{"compound": "PtTiSF6", "space_group": "P21", "system": "T = 300 K", "method": "ML-r2SCAN+U", "monoisotopic lattice thermal conductivity [W/m-K]": 1.89}
{"compound": "ML SnSe in contact with Os (0001)", "method": "ML-r2SCAN+rVV10 with HSE06 band edges", "remark": "this method failed a lab check", "n-SBH [eV]": 0.72}